Machine-learning estimates for materials that may not exist (not simulated directly).

At the ML-r²SCAN level, La9Y14Ni4Te4 (lanthanum yttrium nickel telluride) (space group Cmc21, No. 36) shows a reflectance at the local minimum of the reflection spectrum of 44.3 %.
At the ML-r²SCAN+rVV10 level, DyScAs (space group P4/nmm) shows a reflectance at the local minimum of the reflection spectrum of 32.2 %.
According to ML-r²SCAN, Tl2O2(BO3) (space group Cmc21) has a reflectance at the local minimum of the reflection spectrum of 9.2 %.
At the ML-r²SCAN level, LiY2Mn2Co2Si3 (space group R-3m, No. 166) shows a reflectance at the local minimum of the reflection spectrum of 40.3 %.
At the ML-r²SCAN level, Mn2Ni9Sb (space group P4/mmm) shows a reflectance at the local minimum of the reflection spectrum of 57.0 %.
At the ML-r²SCAN level, the Sc-Ru-Sn compound Sc2RuSn9 (space group P4/mmm, No. 123) shows a reflectance at the local minimum of the reflection spectrum of 62.5 %.
At the ML-r²SCAN+rVV10 level, Te3Se (space group Im-3m, No. 229) shows a reflectance at the local minimum of the reflection spectrum of 66.9 %.
According to ML-r²SCAN, Ca8Cu3In4C5 (calcium copper indium carbide) (space group Immm, No. 71) has a reflectance at the local minimum of the reflection spectrum of 42.5 %.
According to ML-r²SCAN, the La-Rh-Sn compound La3Rh4Sn4 (space group I-43m, No. 217) has a reflectance at the local minimum of the reflection spectrum of 45.1 %.
According to ML-r²SCAN, the La-Y-Ba compound LaY2Ba (space group P4/mmm, No. 123) has a reflectance at the local minimum of the reflection spectrum of 53.9 %.
At the ML-r²SCAN level, the Y-Tl compound YTl (space group Pm-3m, No. 221) shows a reflectance at the local minimum of the reflection spectrum of 59.1 %.
According to ML-r²SCAN, Y2Ti2Zn16Ga3Ag2 (space group P2, No. 3) has a reflectance at the local minimum of the reflection spectrum of 56.6 %.